Estimated by a model fitted to DFT

HfO2 (space group Pca21), La on Hf's site next to P on Hf's site by ML-HSE06 → binding energy (positive if they attract) (La_Hf(-1) + P_Hf(+1) → La_Hf–P_Hf(0)) 0.76 eV
α-Al2O3, Nb-for-Al substitution adjacent to an As-for-O substitution by ML-estimated HSE06 (remark: shallow levels aren't counted) → transition level below conduction band (+3/+2) 6.42 eV